Q: What does ML-r2SCAN+rVV10 give for I4/mmm Ca4Sb2O(001) on I41/a SrMoO4(001)?
A: The shortest film–substrate distance is 2.34 Å.

Task: estimate the ML-r2SCAN+rVV10 result for trigonal TiSe2(0001) deposited on InSe(0001) (P6_3/mmc).
Answer: shortest film–substrate distance 3.58 Å

Task: estimate the ML-r²SCAN result for La4Ga3Pt in Pmm2.
Answer: maximum plasma frequency 2.69 eV

Q: What does ML-r2SCAN+rVV10 give for P13H20SbNO2 in P-1, triclinic?
A: The energy spacing of the two uppermost valence bands is 0.226 eV.